Y4Si2Ni4MoO16 [Fd-3m]; ML-r2SCAN+U shifted to the HSE06 gap; Abbe no. 22.6
magnesium tetrafluoroborate [C2/m]; ML-r2SCAN+U+rVV10 shifted to the HSE06 gap; Abbe no. 130
Na3BiI2Br4 [P42/m]; ML-r2SCAN+rVV10 shifted to the HSE06 gap; Abbe no. 11.6
Cs2Ge(O2)4 [P21/c]; ML-r2SCAN shifted to the HSE06 gap; Abbe no. 41.0